| Compound | Space group | Method | Reflectance at the dip [%] |
|---|---|---|---|
| VRh4B4 | P42/nmc | ML-DFT-r2SCAN | 51.9 |
| PbLa4Se5 | I4/m | ML-r2SCAN+rVV10 | 15.4 |
| Ba4TiNb9O18 | P4/mmm | ML-DFT-r2SCAN | 25.5 |
| Ca5RhPt4 | P4/mmm | ML-DFT-r2SCAN | 51.0 |
| FePd4Pt5 | Cmmm | ML-DFT-r2SCAN | 66.2 |
| Zr16Sc8BSb8C7 | P31m | ML-DFT-r2SCAN | 39.8 |
| Ca6Pd | Cmcm | ML-DFT-r2SCAN | 45.3 |
| Ba3In2Ga2Ge4 | P-3m1 | ML-DFT-r2SCAN | 41.6 |
| Ag2Cu3Te3Se2 | I4/mmm | ML-r2SCAN+rVV10 | 15.5 |
| Mn4Ge5Si2 | P2/m | ML-DFT-r2SCAN | 49.5 |
| Nb2PdGa3 | P63/mmc | ML-DFT-r2SCAN | 48.2 |
| La4PbSeS2 | P2/m | ML-r2SCAN+rVV10 | 26.4 |
| LaZr3Rh4 | R-3m | ML-DFT-r2SCAN | 42.7 |
| Nd3Al2Sb3Te4Pd5 | Cmcm | ML-r2SCAN+rVV10 | 40.6 |
| Mg2Pd3Al5 | Cmc21 | ML-DFT-r2SCAN | 57.3 |
| YNb2Ge2Pt | Amm2 | ML-DFT-r2SCAN | 46.8 |
| Y4SnSbS2 | P2/m | ML-r2SCAN+rVV10 | 33.4 |
| Ni5AgAl6 | Fddd | ML-DFT-r2SCAN | 32.7 |
| Cu2Au2Ir | Fmm2 | ML-DFT-r2SCAN | 57.6 |
| SnAu2ZnSc | I-4m2 | ML-DFT-r2SCAN | 55.4 |
| SrCuAu | P-6m2 | ML-DFT-r2SCAN | 43.1 |
| FeNi8B12Ir3 | C2/m | ML-DFT-r2SCAN | 46.1 |
| La3SnN | Pm-3m | ML-DFT-r2SCAN | 37.2 |
| SmPdGa3 | I-4m2 | ML-DFT-r2SCAN | 47.0 |
| La5AsTe4 | I4/mmm | ML-r2SCAN+rVV10 | 14.9 |
| Sc5V6W | Immm | ML-DFT-r2SCAN | 46.9 |
| Sr5NiTe4 | I4/mmm | ML-r2SCAN+rVV10 | 17.3 |
| Ba3Mg3CdIn3Rh11 | P-62m | ML-DFT-r2SCAN | 48.3 |
| Mg8Ni2Au | Cm | ML-DFT-r2SCAN | 66.6 |
| Ga3Pd5 | R-3m | ML-DFT-r2SCAN | 48.6 |
| AgSc4N3 | P63/mmc | ML-DFT-r2SCAN | 19.5 |
| WFeRuPt | Fmm2 | ML-DFT-r2SCAN | 58.7 |